Estimated by a model fitted to DFT

Crystal  Space group  Case  Theory  Result
sapphire (Al2O3)  -  phosphorus in place of one oxygen atom beside a nitrogen atom occupying an oxygen site  ML-estimated HSE06  complex binding energy, N_O(0) + P_O(0) → N_O–P_O(0) 1.66 eV
4H-SiC  -  Se_Si substitution paired with a Be interstitial  surrogate HSE06  complex binding energy, Se_Si(+2) + Be_i(0) → Se_Si–Be_i(+2) 0.79 eV
bixbyite In2O3  -  manganese atom at an interstitial site beside a beryllium atom occupying an indium site  surrogate HSE06  defect-pair binding energy for Be_In(0) + Mn_i(+3) → Be_In–Mn_i(+3) 2.42 eV
wurtzite ZnO  P63mc  Be on Zn's site next to Li on Zn's site  ML-predicted HSE06  fixed-charge binding energy for Be_Zn(0) + Li_Zn(0) → Be_Zn–Li_Zn(0) 0.52 eV
InGaZnO4  P2/m  Lu on Zn's site next to Ti on Zn's site, an ordered alloy  surrogate HSE06  complex binding energy for total charge +3 -0.48 eV
wurtzite GaN  -  nearest-neighbour pair of the Nb-on-Ga substitution and an interstitial Na atom  surrogate HSE06  binding energy with pair and constituents neutral 0.27 eV
wurtzite AlN  -  Sc substituting for Al beside substitutional Mn on the Al sublattice  ML-HSE06  pair binding energy at total charge +1 0.1 eV
silicon  -  1NN complex of interstitial Ni with Li at an interstitial site  ML-predicted HSE06  binding energy (positive if they attract) (Fermi level at the conduction band's bottom) 0.08 eV
polar orthorhombic HfO2  -  Al on Hf's site next to interstitial Cr  ML-predicted HSE06  complex binding energy with E_F at mid-gap 1.3 eV
β-Ga2O3  -  Ti-on-Ga substitution with substitutional Mo on the Ga site as its nearest neighbour  ML-estimated HSE06  binding energy (attraction positive) for Mo_Ga(+1) + Ti_Ga(+1) → Mo_Ga–Ti_Ga(+2) -0.32 eV
zinc-blende ZnSe  -  Br on Se's site next to interstitial Li  ML-HSE06  binding energy evaluated at the conduction band's bottom -0.19 eV
monoclinic ZrO2  P21/c  substitutional Sc on the Zr sublattice paired with a Se_O substitution  ML-predicted HSE06  complex binding energy with E_F at the host's own trapped hole's level 0.97 eV
zinc-blende GaAs  F-43m  La substituting for Ga and an interstitial Mn atom on neighbouring sites  ML-estimated HSE06  binding energy in the neutral charge state 0.16 eV
cubic Y2O3  -  N substituting for O and one K atom in an interstitial position on neighbouring sites  ML-estimated HSE06  reaction energy gain for N_O(0) + K_i(+1) → N_O–K_i(+1) 0.14 eV
zinc-blende InP  -  Cd replacing an In atom next to Y at an In site  estimated HSE06  binding energy in the neutral charge state 0.01 eV
BN  F-43m  substitutional magnesium on the boron sublattice paired with a fluorine atom at an interstitial site  surrogate HSE06  binding energy when E_F lies at the conduction band's bottom 0.08 eV